ML estimates for materials that may not exist.

ML-r2SCAN with hybrid band edges run on amorphous Zr₀.₈Mg₀.₂O₁.₈/GaN insulator-semiconductor interface (remark: a learned potential made the glass; this method failed a lab check) finished: electron barrier height = 1.5 eV
ML-r2SCAN with hybrid band edges run on amorphous Sn₀.₇Ta₀.₃O₂.₁₅/4H-SiC insulator-semiconductor interface (remark: a learned potential made the glass; this method failed a lab check) finished: electron barrier height = -1.1 eV
ML-r2SCAN with hybrid band edges run on amorphous Y0.7Sc0.3O1.09N0.27 on InAs (remark: a learned potential made the glass; this method failed a lab check) finished: electron barrier height = 2.8 eV
ML-r2SCAN with hybrid band edges run on amorphous Ti₀.₈Sc₀.₂O₁.₉/4H-SiC insulator-semiconductor interface (remark: a learned potential made the glass; this method failed a lab check) finished: electron barrier height = -0.4 eV
ML-r2SCAN with hybrid band edges run on amorphous HfO₂/Ga₂AsSb insulator-semiconductor interface (remark: a learned potential made the glass; this method failed a lab check) finished: electron barrier height = 2.5 eV
ML-r2SCAN with hybrid band edges run on amorphous La₀.₇B₀.₃O₁.₅/GaN insulator-semiconductor interface (remark: a learned potential made the glass; this method failed a lab check) finished: electron barrier height = 2.2 eV
ML-r2SCAN with hybrid band edges run on amorphous TiZrO₄/1L-MoTe₂ insulator-semiconductor interface (remark: a learned potential made the glass; this method failed a lab check) finished: electron barrier height = 0.4 eV
ML-r2SCAN with hybrid band edges run on amorphous Hf₀.₆Er₀.₄O₁.₁N₀.₄₇/GaN insulator-semiconductor interface (remark: a learned potential made the glass; this method failed a lab check; 4f levels left out) finished: electron barrier height = 1.2 eV